Estimates, from a fitted model

Columns: ML-estimated zero-frequency dielectric constant; ML-estimated high-frequency dielectric constant; ML-estimated formation enthalpy [eV/atom]
Sm₀.₂₉Nd₀.₇₁ScO₃, 24 4.35 -3.88
Ba₃Zn₂O₅, 15 3.80 -2.50
Ba₃TaTi₄GaO₁₅, 38 4.54 -3.24
Sr5Ta3.12Nb0.88O15, 34 4.16 -3.30
Ca4PdO6, 14 4.36 -2.60
BaGeRuO5, 14 4.50 -2.07
NaNbS₃, 23 7.9 -1.14
Ba₂Ho₀.₉Rh₀.₁NbCe₀.₀₁₈O₆.₀₄, 35 4.58 -3.36